ML-r2SCAN predicts that monoclinic Be2Ge5N8 [Cc] (remark: without LO-TO splitting) has a top zone-centre optical mode of 928 cm-1. ML-r2SCAN+rVV10 gives amorphous La55B45 oxynitride with 52% N (remark: a learned potential made the glass) an elastic modulus (E) of 74 GPa. ML-r2SCAN predicts that rhombohedral N4Sr2Y3(10-17) surface [R-3m] has a work function Φ of 2.42 eV. ML-r2SCAN+U gives orthorhombic O16Tc11Zn [C222] an average electron effective mass of 9.6 m_0. ML-r2SCAN predicts that the (001) surface of Rb2GaAlSn4 [P21] has a γ_surf of 0.44 J/m2. ML-r2SCAN+rVV10 predicts that the ZrSiTe/single-layer Bi2Se3 contact has an unrelaxed work of separation W_sep of 0.26 J/m2. ML-HSE06 gives Rb4Cu3PdF12 [Im-3m] an estimated band-gap energy of 1.93 eV. ML-r2SCAN gives dilute-limit Cu incorporation in cubic Ca (calcium metal) [Im-3m] a solution energy referenced to the solute's elemental chemical potential of 0.72 eV. ML-r2SCAN with HSE06 band edges gives a N-on-O substitution (NO) in monoclinic Ag2SO3 (silver(I) sulfite) [P2_1/c] (remark: further charges may be stable) a (+1/0) CTL above the VBM of 0.48 eV. ML-r2SCAN+rVV10 gives monoclinic Ca7Pb8Se18Sn3 [C2/c] (temperature: 300) a mean κ_lat at 300 K with no phonon–isotope scattering (r2SCAN phonon BTE) of 0.94 W/m-K. ML-r2SCAN+rVV10 with HSE06 band edges gives a film of Al(111) on Bi2O3(010) an electron barrier height of 0.93 eV. ML-r2SCAN gives orthorhombic CaNi2Pt5 [Immm] an estimated band-gap energy of 0.00 eV. ML-r2SCAN predicts that cubic VZn7 [Fm-3m] has an ωp of 4.18 eV. ML-r2SCAN with HSE06 band edges gives a Rh-on-Al substitution (RhAl) in monoclinic Al14Mg3S24 [Cm] (remark: further charges may be stable) a (0/-1) CTL above the VBM of 1.71 eV. ML-r2SCAN+rVV10 with HSE06 band edges predicts that Ag(111) on LiTaO3(10−10) (lithium niobate structure) has an electron barrier height of 1.52 eV. ML-r2SCAN on a learned potential's paths predicts that migration of the O vacancy in orthorhombic BiLaO3 [Ibca] (ion charge: -2, path: the easiest) has a migration energy barrier of 0.60 eV. ML-RPBE gives the (021) surface plane of orthorhombic Co2As (dicobalt arsenide) [Pnma] a RPBE-calculated nitrogen adsorption energy ΔE_N* of -0.06 eV. ML-HSE06 gives monoclinic LaO6Ra2Ta(001) surface [C2/m] (from the bulk band edges) an IP of 3.55 eV. ML-r2SCAN+rVV10 predicts that tetragonal LiZn4Zr(001) surface [I4/mcm] has a γ_surf of 1.48 J/m2. ML-r2SCAN gives a-Ta0.86N0.14 (remark: a learned potential made the glass; the modulus is about 15% above a fully relaxed glass's) an elastic modulus (E) of 178 GPa. ML-r2SCAN predicts that ErCoGa5 [Pmm2] (remark: 4f levels left out) has an estimated band-gap energy of 0.00 eV. ML-r2SCAN+rVV10 with HSE06 band edges gives tetragonal ZnSnAs2(101)/trigonal Er2O2Se(01-11) (remark: 4f levels left out) an Ev(film) - Ev(substrate) of 0.88 eV. ML-r2SCAN+rVV10 gives orthorhombic NdRhO3(001) grown on orthorhombic Nb2B3(111), fit 2 (remark: this method failed a lab check) a work per unit area to separate the interface into two free surfaces of 3.46 J/m2. an ML model of a dielectric-dependent hybrid with spin–orbit coupling predicts that β-Al0.25Ga1.75O3/β-Al1.25In0.25Ga0.5O3 on β-Al1.5Ga0.5O3(001) (remark: this method failed a lab check) has an Ev(first layer) - Ev(second layer) of 0.15 eV.